Neural-network predictions for materials that may not exist:

With ML-r²SCAN+rVV10, we obtain for non-crystalline Si<sub>0.75</sub>Ba<sub>0.21</sub>P<sub>0.04</sub>O<sub>1.81</sub> (remark: a learned potential made the glass) an E-modulus of 54 GPa.